Estimated by a model fitted to DFT

[estimated r2SCAN] SiC, As interstitial in charge state -1, 3C: hopping barrier for long-range diffusion = 1.83 eV
[ML-estimated HSE06] polar orthorhombic HfO2, W in place of one Hf atom paired with a H_i interstitial (remark: shallow levels aren't counted): transition level above valence band (-4/-5) = 5.5 eV